The numbers that follow are not calculations or measurements: all are machine-learned estimates of what the specified method would give. Some random noise has been added.

The relaxed adhesion energy (work per area to split the interface, minimized over which surface keeps the impurity) obtained with surrogate r2SCAN+rVV10 for GeO2(101) (rutile structure) covered first with S at a dose of 1.2e15 cm^-2 and then with Ag(111) (remark: this method failed a lab check: a work of adhesion's change between two substrates) is 0.28 J/m².
[surrogate r2SCAN+rVV10] The work of separation after relaxation for the interface between Zn(0001) and SiO2(100) (rutile structure) containing 7.2 F atoms per square nanometre (remark: this method failed a lab check: a work of adhesion's change between two substrates) is about 0.7 J/m².
The surrogate r2SCAN functional places the separation energy per unit area (after relaxation, impurity kept on the side that minimizes the energy) for bixbyite-type Y2O3(110) covered first with N at a dose of 8.8e14 cm^-2 and then with V(110) (remark: not checked against measurements) at 1.3 J/m².
The surrogate r2SCAN result for the relaxed work of separation (impurity left on the energetically preferred surface) of the Ga(010)/rutile-type TiO2(110) stack with 2.6 atoms/nm² of Cl between the layers (remark: not checked against measurements) is 0.5 J/m².
The surrogate r2SCAN+rVV10 result for the relaxed work of separation (cost per unit area of detaching the film, with the impurity on the more favourable face) of the Ta(110)/HfO2(-111) (baddeleyite structure) stack with 9.2e14 atoms/cm² of Cl between the layers (remark: this method failed a lab check: a work of adhesion's change between two substrates) is about 0.5 J/m².
Surrogate r2SCAN+rVV10 relaxed adhesion energy (work per area to split the interface, minimized over which surface keeps the impurity) for RuAl(110) deposited over 0.29 ML of H on Mo2C(111) (ζ-Fe2N structure) (remark: this method has passed no lab check, and failed one on pairs that react): about 3.02 J/m2.
Here the relaxed separation energy per unit area for the Pb(111)/rock salt-type MgO(110) junction incorporating an amount of O equivalent to 0.93 ML (remark: not checked against measurements) is given by surrogate r2SCAN as 0.6 J/m2.
The table lists the surrogate r2SCAN work of separation (relaxed, with the impurity staying on whichever surface gives the lower energy) for Pd(001) on Li3PO4(010) (lithiophosphate structure) with 1/4 ML of S trapped beneath the film (remark: not checked against measurements) as about 0.29 J/m2.
